A fitted model's guesses for materials that may not exist.

When tetragonal barium mercury fluoride BaHgF4 in I4_1/a, no. 88 is calculated with ML-r2SCAN, the in-plane (ab) hole effective mass is 9.1 m_e.
We ran ML-r2SCAN on tetragonal ordered In0.5Sc0.5N in P4/mmm, no. 123 and found that its in-plane (ab) hole effective mass is 0.47 m_e.
We ran ML-r2SCAN on tetragonal GdSF in P4/nmm, no. 129 and found that its in-plane (ab) hole effective mass is 0.54 m_e.
We ran ML-r²SCAN+rVV10 on Ca3ZnF8 in R-3m and found that its in-plane (ab) hole effective mass is 3.8 m_e.